Estimated by a model fitted to DFT

Crystal  Symmetry  System  Method  Result
rhombohedral LaAlO$_3$  R$\bar{3}$c  W incorporated on the La sublattice complexed with the vanadium interstitial  ML-HSE  binding energy of the complex for W$_{\mathrm{La}}^{+3}$ + vanadium$_{\mathrm{i}}^{+2}$ -> (W$_{\mathrm{La}}$–vanadium$_{\mathrm{i}}$)$^{+5}$ (positive if bound) -0.13 eV
4H-SiC  -  substitutional indium on the carbon sublattice paired with substitutional magnesium on the carbon sublattice  surrogate HSE06  pair binding energy at total charge -2 0.55 eV